Q: What does ML-r2SCAN+rVV10 give for AuSnSbTe<sub>3</sub> [P-1]?
A: The bulk modulus is 32.3 GPa.